Machine-learning estimates, not calculations

{"compound": "P63/mcm Ti5Si3(10-10) on I4/mmm TiGa3(001)", "method": "ML-predicted r2SCAN+rVV10", "work of separation [J/m²]": 3.6}
{"compound": "F-43m SiGe(110) on F-43m TbNiSb(110)", "method": "ML-predicted r2SCAN+rVV10", "work of separation [J/m²]": 2}